Properties predicted by machine learning for known or invented materials (not first-principles results):

LaAl0.25Y0.75O3/BaSn0.5Ge0.5O3 on NdScO3(001)
functional: an ML model of a dielectric-dependent hybrid with spin–orbit coupling
remark: this method failed a lab check
band offset CBM(BaSn0.5Ge0.5O3) − CBM(LaAl0.25Y0.75O3): -4.04 eV

β-Ga2O3/β-Al0.25In0.5Ga1.25O3 on β-Al1.25Ga0.75O3(010)
functional: an ML model of a dielectric-dependent hybrid with spin–orbit coupling
remark: this method failed a lab check
band offset CBM(β-Al0.25In0.5Ga1.25O3) − CBM(β-Ga2O3): -0.40 eV

LaAlO3/Ba0.5Pb0.5HfO3 heterojunction, pseudomorphic on La0.5Bi0.5ScO3(001)
functional: an ML model of a dielectric-dependent hybrid with spin–orbit coupling
remark: this method failed a lab check
band offset CBM(Ba0.5Pb0.5HfO3) − CBM(LaAlO3): -0.64 eV

SrHfO3/LaGa0.5Y0.5O3 heterojunction, pseudomorphic on LaScO3(001)
functional: an ML model of a dielectric-dependent hybrid with spin–orbit coupling
remark: this method failed a lab check
band offset CBM(LaGa0.5Y0.5O3) − CBM(SrHfO3): 0.75 eV

β-Al0.75In0.25GaO3/β-Al1.25Ga0.75O3 on β-Al0.5Ga1.5O3(−201)
functional: an ML model of a dielectric-dependent hybrid with spin–orbit coupling
remark: this method failed a lab check
band offset CBM(β-Al1.25Ga0.75O3) − CBM(β-Al0.75In0.25GaO3): 0.54 eV

KTa0.75Nb0.25O3/KNbO3 heterojunction, pseudomorphic on LaGa0.5Sc0.5O3(001)
functional: an ML model of a dielectric-dependent hybrid with spin–orbit coupling
remark: this method failed a lab check
band offset CBM(KNbO3) − CBM(KTa0.75Nb0.25O3): -0.42 eV

β-(Al0.125Ga0.875)2O3/β-Al0.5In0.5GaO3 heterojunction, pseudomorphic on β-In0.25Ga1.75O3(010)
functional: an ML model of a dielectric-dependent hybrid with spin–orbit coupling
remark: this method failed a lab check
band offset CBM(β-Al0.5In0.5GaO3) − CBM(β-Al0.25Ga1.75O3): -0.25 eV

β-AlGaO3/β-Y2O3 heterojunction, pseudomorphic on β-Ga2O3(−201)
functional: an ML model of a dielectric-dependent hybrid with spin–orbit coupling
remark: this method failed a lab check
band offset CBM(β-Y2O3) − CBM(β-AlGaO3): 1.04 eV

Sr0.5Pb0.5SnO3/PbTiO3 heterojunction, pseudomorphic on SrZr0.5Ti0.5O3(001)
functional: an ML model of a dielectric-dependent hybrid with spin–orbit coupling
remark: this method failed a lab check
band offset CBM(PbTiO3) − CBM(Sr0.5Pb0.5SnO3): -0.35 eV

SrZrO3/PbTi0.75Ge0.25O3 on K0.5Na0.5TaO3(001)
functional: an ML model of a dielectric-dependent hybrid with spin–orbit coupling
remark: this method failed a lab check
band offset CBM(PbTi0.75Ge0.25O3) − CBM(SrZrO3): -1.87 eV

β-(Al0.375Ga0.625)2O3/β-AlIn0.5Ga0.5O3 heterojunction, pseudomorphic on β-Ga2O3(010)
functional: an ML model of a dielectric-dependent hybrid with spin–orbit coupling
remark: this method failed a lab check
band offset CBM(β-AlIn0.5Ga0.5O3) − CBM(β-Al0.75Ga1.25O3): -0.74 eV

YScO3/Y0.5Bi0.5ScO3 heterojunction, pseudomorphic on SrZr0.5Hf0.5O3(001)
functional: an ML model of a dielectric-dependent hybrid with spin–orbit coupling
remark: this method failed a lab check
band offset CBM(Y0.5Bi0.5ScO3) − CBM(YScO3): -1.44 eV

Ba0.5Sr0.5HfO3/NaTa0.5Sb0.5O3 on La0.5Bi0.5ScO3(001)
functional: an ML model of a dielectric-dependent hybrid with spin–orbit coupling
remark: this method failed a lab check
band offset CBM(NaTa0.5Sb0.5O3) − CBM(Ba0.5Sr0.5HfO3): -1.30 eV

β-Al1.25In0.25Ga0.5O3/β-Al1.25In0.5Ga0.25O3 heterojunction, pseudomorphic on β-Al0.5Ga1.5O3(001)
functional: an ML model of a dielectric-dependent hybrid with spin–orbit coupling
remark: this method failed a lab check
band offset CBM(β-Al1.25In0.5Ga0.25O3) − CBM(β-Al1.25In0.25Ga0.5O3): -0.26 eV

NaTaO3/Ba0.5Pb0.5SnO3 heterojunction, pseudomorphic on LaAl0.5Lu0.5O3(001)
functional: an ML model of a dielectric-dependent hybrid with spin–orbit coupling
remark: this method failed a lab check
band offset CBM(Ba0.5Pb0.5SnO3) − CBM(NaTaO3): -0.73 eV

Y0.5Bi0.5ScO3/BaZrO3 heterojunction, pseudomorphic on PbTiO3(001)
functional: an ML model of a dielectric-dependent hybrid with spin–orbit coupling
remark: this method failed a lab check
band offset CBM(BaZrO3) − CBM(Y0.5Bi0.5ScO3): -0.33 eV

AgNbO3/YInO3 heterojunction, pseudomorphic on LaAlO3(001)
functional: an ML model of a dielectric-dependent hybrid with spin–orbit coupling
remark: this method failed a lab check
band offset CBM(YInO3) − CBM(AgNbO3): 2.20 eV

KTaO3/Ba0.5Sr0.5TiO3 heterojunction, pseudomorphic on K0.5Ag0.5NbO3(001)
functional: an ML model of a dielectric-dependent hybrid with spin–orbit coupling
remark: this method failed a lab check
band offset CBM(Ba0.5Sr0.5TiO3) − CBM(KTaO3): -0.09 eV

PbHf0.75Sn0.25O3/SrTiO3 heterojunction, pseudomorphic on Ba0.5Pb0.5TiO3(001)
functional: an ML model of a dielectric-dependent hybrid with spin–orbit coupling
remark: this method failed a lab check
band offset CBM(SrTiO3) − CBM(PbHf0.75Sn0.25O3): -0.21 eV

β-(Al0.75Ga0.25)2O3/β-Al0.75In0.25GaO3 heterojunction, pseudomorphic on β-In0.25Ga1.75O3(010)
functional: an ML model of a dielectric-dependent hybrid with spin–orbit coupling
remark: this method failed a lab check
band offset CBM(β-Al0.75In0.25GaO3) − CBM(β-Al1.5Ga0.5O3): -0.88 eV

Sr0.5Pb0.5Zr0.25Ge0.75O3/PbGeO3 heterojunction, pseudomorphic on SrZrO3(001)
functional: an ML model of a dielectric-dependent hybrid with spin–orbit coupling
remark: this method failed a lab check
band offset CBM(PbGeO3) − CBM(Sr0.5Pb0.5Zr0.25Ge0.75O3): -2.32 eV

CaTiO3/PbTi0.5Ge0.5O3 heterojunction, pseudomorphic on Ca0.5Pb0.5Hf0.25Sn0.75O3(001)
functional: an ML model of a dielectric-dependent hybrid with spin–orbit coupling
remark: this method failed a lab check
band offset CBM(PbTi0.5Ge0.5O3) − CBM(CaTiO3): 0.30 eV

BiInO3/PbHfO3 heterojunction, pseudomorphic on Ca0.5Pb0.5SnO3(001)
functional: an ML model of a dielectric-dependent hybrid with spin–orbit coupling
remark: this method failed a lab check
band offset CBM(PbHfO3) − CBM(BiInO3): -0.07 eV

LaGa0.5Lu0.5O3/LaScO3 heterojunction, pseudomorphic on LaInO3(001)
functional: an ML model of a dielectric-dependent hybrid with spin–orbit coupling
remark: this method failed a lab check
band offset CBM(LaScO3) − CBM(LaGa0.5Lu0.5O3): -0.54 eV

SrHf0.5Ti0.5O3/PbZrO3 on KNbO3(001)
functional: an ML model of a dielectric-dependent hybrid with spin–orbit coupling
remark: this method failed a lab check
band offset CBM(PbZrO3) − CBM(SrHf0.5Ti0.5O3): -0.52 eV

PbTiO3/AgSbO3 on CaTiO3(001)
functional: an ML model of a dielectric-dependent hybrid with spin–orbit coupling
remark: this method failed a lab check
band offset CBM(AgSbO3) − CBM(PbTiO3): -1.85 eV

SrHf0.75Ti0.25O3/Ba0.5Pb0.5Hf0.75Ge0.25O3 heterojunction, pseudomorphic on BaSnO3(001)
functional: an ML model of a dielectric-dependent hybrid with spin–orbit coupling
remark: this method failed a lab check
band offset CBM(Ba0.5Pb0.5Hf0.75Ge0.25O3) − CBM(SrHf0.75Ti0.25O3): 0.37 eV

β-Al0.25In0.5Ga1.25O3/β-Ga2O3 heterojunction, pseudomorphic on β-Al0.5In0.5GaO3(010)
functional: an ML model of a dielectric-dependent hybrid with spin–orbit coupling
remark: this method failed a lab check
band offset CBM(β-Ga2O3) − CBM(β-Al0.25In0.5Ga1.25O3): 0.17 eV

β-Al1.25In0.25Ga0.5O3/β-Al0.75In0.25GaO3 heterojunction, pseudomorphic on β-Al0.5In0.25Ga1.25O3(−201)
functional: an ML model of a dielectric-dependent hybrid with spin–orbit coupling
remark: this method failed a lab check
band offset CBM(β-Al0.75In0.25GaO3) − CBM(β-Al1.25In0.25Ga0.5O3): -0.24 eV

SrZrO3/Ba0.5Pb0.5HfO3 on BiScO3(001)
functional: an ML model of a dielectric-dependent hybrid with spin–orbit coupling
remark: this method failed a lab check
band offset CBM(Ba0.5Pb0.5HfO3) − CBM(SrZrO3): -0.89 eV

CaZrO3/KTaO3 heterojunction, pseudomorphic on LaAlO3(001)
functional: an ML model of a dielectric-dependent hybrid with spin–orbit coupling
remark: this method failed a lab check
band offset CBM(KTaO3) − CBM(CaZrO3): -2.23 eV

La0.5Y0.5ScO3/AgTa0.5Nb0.5O3 on SrHf0.5Ti0.5O3(001)
functional: an ML model of a dielectric-dependent hybrid with spin–orbit coupling
remark: this method failed a lab check
band offset CBM(AgTa0.5Nb0.5O3) − CBM(La0.5Y0.5ScO3): -2.86 eV